hexagonal titanium (space group P6_3/mmc, no. 194), dilute limit of Zr doping by ML-r2SCAN meta-GGA -> heat of solution from its element 0.32 eV
Ti5Te4(110) with a Nb2AlC(0001) overlayer by ML-r2SCAN+rVV10 (remark: this method failed a lab check) -> work of separation 2.43 J/m²
W(110) deposited on corundum-structured Ga2O3(11−20) by ML-r2SCAN+rVV10 (remark: this method failed a lab check) -> work of separation 2.73 J/m²
monoclinic CH4Ni2O7P2 (space group C2/c, no. 15) by ML-r2SCAN+rVV10 -> mean electron effective mass 32 m_e
AlAs/GaP0.875As0.125, (001) orientation, at the in-plane lattice constant of GaAs by ML-HSE06 with spin–orbit coupling (remark: this method failed a lab check) -> electron barrier from the first layer into the second -0.01 eV
monoclinic Ba3La(TiN2)2F5 (space group Cm, no. 8), Ba hopping between interstitial positions, ion charge: 2, path: the easiest by ML-r2SCAN on a learned potential's paths -> migration barrier 0.71 eV
cubic K2NbSe4Br7 (space group Fm-3m, no. 225) by ML-r2SCAN+rVV10 -> mean electron effective mass 1.71 m_e
cubic MgNbRuIr (space group F-43m, no. 216) by ML-r2SCAN meta-GGA -> bulk modulus 222 GPa
orthorhombic Ba3ZnO4 (space group Cmm2, no. 35), (001) surface plane, from the bulk band edges by ML-r2SCAN meta-GGA -> ionization energy 3.32 eV
tetragonal SrGa2Al2 (space group P4/nmm, no. 129), (111) surface plane by ML-r2SCAN+rVV10 -> work function 3.80 eV
β-Al1.25In0.5Ga0.25O3/β-Al0.75In0.5Ga0.75O3 on β-Al0.75In0.25GaO3(001) by an ML model of a dielectric-dependent hybrid with spin–orbit coupling (remark: this method failed a lab check) -> electron barrier from the first layer into the second -0.39 eV
Ba9PoAs2P2Au4 (space group Pc) by ML-r2SCAN+rVV10 -> mean electron effective mass 0.52 m_e
Sn(100)/ZrNCl monolayer by ML-r2SCAN+rVV10 with HSE06 band edges (remark: this method failed a lab check) -> electron barrier 0.19 eV
ScAg5Zn6 (space group Immm) by ML-r2SCAN meta-GGA -> plasma frequency 5.13 eV
Au in Al at 500 K by ML-r2SCAN meta-GGA -> free energy of segregation to grain boundaries -0.45 eV
ErNi2B2 (space group C2/c) by ML-GGA-PBEsol -> phonon-limited resistivity at 300 K 38.5 μΩ cm